Read every value below as a machine-learned estimate of what the stated method would give, not as a calculation or measurement. Some random noise has been added.

What does ML-predicted HSE06 give for the binding energy Eb (neutral pair from neutral constituents, energy released on pairing) of Ag on Ge's site next to F on Si's site in zinc-blende SiGe (F-43m, an ordered alloy)? 2.39 eV.
For the B_i defect at the junction of platinum silicide and germanium(111) (remark: an idealized interface), ML-predicted r2SCAN gives the segregation energy per atom (most stable interface position minus a position inside the semiconductor) as about -2.1 eV.
Estimated bulk-to-interface transfer energy (dopant energy at the best interface site minus that in the semiconductor) for the nitrogen interstitial at the interface between calcium digermanide and silicon(111) (remark: an idealized interface) (ML-predicted r2SCAN): -2.7 eV.
The value we adopt for the ML-predicted HSE06 incremental interstitial binding energy of the complex formed when an interstitial gold atom joins the vacancy-dopant cluster Bi3V in α-Ge (remark: all defects neutral) is about 2.7 eV.
For the C–Y complex (C_{As}–Y_{B}) in cubic BAs, the ML-predicted HSE06 binding energy (positive if they attract) (between neutral defects) is 2.30 eV.
The entry for the bismuth(0001)/nickel disilicide (110) (fluorite structure) boundary decorated with nitrogen at a coverage of 2.29 ML (remark: not checked against measurements) records the ML-predicted r2SCAN relaxed film-substrate work of separation as 0.2 J m⁻².
